Surrogate-model predictions for possibly hypothetical materials (not first-principles results)

Formula & Space group & Theory & Formation enthalpy [eV/atom] \\
\hline
RuTc$_{2}$ & #63 & ML-DFT-r2SCAN & -0.01 \\